amorphous Ga11Ge11Se78 by ML-hybrid DFT (HSE06) (remark: a learned potential made the glass) -> predicted band gap excluding tail states 2.07 eV
CsInH4 (cesium indium hydride) [Pnma, no. 62], H_{i} defect by ML-r2SCAN with HSE06 band edges (remark: further charges may be stable) -> charge-state transition level (+1/0) referenced to the VBM 3.41 eV
Dy2HfO5 [Cmcm] by ML-r2SCAN and HSE06 -> static dielectric constant ε0 11.1
WSi2N4 monolayer in contact with Ti2CCl2 by ML-r2SCAN+rVV10 with HSE06 band edges (remark: this method failed a lab check) -> n-type SBH 2.00 eV
P42/mnm TaO2(100) on Fd-3m Si(111) by ML-r2SCAN+rVV10 with HSE06 band edges (remark: this method failed a lab check) -> n-type SBH 0.68 eV
Sc30V3C41 (scandium vanadium carbide) [Cm, no. 8] by ML-DFT (PBEsol) -> electron-phonon resistivity at 300 K 84 μΩ-cm
Sm2RhSi (samarium rhodium silicide) [Amm2, no. 38] by ML-DFT (r2SCAN) -> Drude plasma frequency 3.03 eV
intermetallic Gd2YPd5 [C2/m, no. 12] by ML-DFT (r2SCAN) -> formation enthalpy -0.87 eV atom⁻¹
BaSr2O3 (barium strontium oxide) [P-3m1, no. 164], La_{Ba} defect by ML-hybrid DFT (HSE06) (remark: further charges may be stable) -> charge-state transition level (+1/0) referenced to the VBM 4.14 eV
non-crystalline Ga9Ge21Sb6Se64 (at.%) by ML-r2SCAN+D3 (remark: a learned potential made the glass) -> formation energy E_f -0.27 eV atom⁻¹
amorphous Si34Ge4Sb11Te51 by ML-r2SCAN with HSE06's shift (remark: a learned potential made the glass; this method failed a lab check) -> predicted Tauc band gap 0.97 eV
CrB4(101) [Pnnm] on top of TlCl(100) [Pm-3m] by ML-r2SCAN+rVV10 with HSE06 band edges (remark: this method failed a lab check) -> n-type SBH 1.32 eV
LaScGeO5 [C2/c, no. 15] by ML-DFT (r2SCAN) -> optical dielectric constant 3.89
Ti3VPt12 [P4/mmm] by ML-DFT (r2SCAN) -> average linear thermal expansion coefficient at 300 K 8.7 ppm/°C
non-crystalline ZrO2–Al2O3–Nb2O5 (70.1 mol% ZrO2, 16.2 mol% Al2O3, 13.6 mol% Nb2O5) by ML-DFT (r2SCAN) (remark: a learned potential made the glass) -> static dielectric constant ε0 20.0
cubic double perovskite Ba2YIrO6 by ML-DFT (PBEsol) -> electron-phonon resistivity at 300 K 66 μΩ-cm
ZrSe3 monolayer in contact with Cd(10-10) by ML-r2SCAN+rVV10 -> ideal work of separation (unrelaxed) 0.72 J m⁻²
Pb8Te (lead telluride) [R-3m, no. 166] by ML-DFT (r2SCAN) -> Drude plasma frequency 5.10 eV
WSi2(110) [I4/mmm]/Bi2Se3(0001) [R-3m] by ML-r2SCAN+rVV10 (remark: this method failed a lab check) -> work of separation 0.95 J m⁻²
In3Re2Bi2 [I4/mmm], (001) surface by ML-DFT (r2SCAN) -> WF 4.01 eV
BeSiSe3 [C222_1, no. 20] by ML-r2SCAN+rVV10 -> formation enthalpy -0.63 eV atom⁻¹
Sr4MoP8N18 [Cmcm, no. 63] by ML-DFT (r2SCAN) -> B0 136 GPa
(01-12) BeSn(BO3)2 surface [R-3, no. 148], from the bulk band edges by ML-r2SCAN+U -> IP 8.91 eV
Zn4Au3Mg [I4/mmm], (001) surface by ML-DFT (r2SCAN) -> DFT-r2SCAN OOH adsorption energy 2.93 eV